{"formula": "monoclinic Ca2Mg4Zn2Pt21", "sg": "#8", "xc": "ML-r²SCAN", "daylight through a 10 nm film [%]": 20.4}